# Output of a DFT surrogate for real and hypothetical materials

## cubic Na2S(111)/cubic CdTe(100) junction
ML-r2SCAN+rVV10 with HSE06 band edges results
valence band offset ΔEv (positive if lower in CdTe): -1.3 eV